Estimated by a model fitted to DFT

surrogate HSE06 hybrid DFT predicts that a complex of Cl in an interstitial position and Na in an interstitial position in diamond cubic Si (Fd-3m) has a pairing energy (positive = bound) for (Cl<sub>i</sub>–Na<sub>i</sub>)<sup>2+</sup> from Cl<sub>i</sub><sup>+</sup> + Na<sub>i</sub><sup>+</sup> of -0.06 eV.

ML-estimated HSE06 hybrid DFT predicts that a complex of a Cd-on-Ga substitution and a Na-on-Ga substitution in wurtzite GaN has a pairing energy (positive = bound) for (Cd<sub>Ga</sub>–Na<sub>Ga</sub>)<sup>2-</sup> from Cd<sub>Ga</sub><sup>-</sup> + Na<sub>Ga</sub><sup>-</sup> of -0.14 eV.